At the ML-DFT (r2SCAN) level, monoclinic AlIn₂Sr₂ in C2/m shows an elastic modulus c66 of 26.1 GPa. According to ML-DFT (r2SCAN), rhombohedral CrSc₃O₆ in R3̄ has a maximum on-site magnetic moment of 2.41 μB.